compound; method; remark; estimated optical band gap E_g from the Tauc plot [eV]
Sr0.64Ba0.36O0.58N0.28 glass; ML-r²SCAN with HSE06's shift; "a learned potential made the glass; this method failed a lab check"; 2.31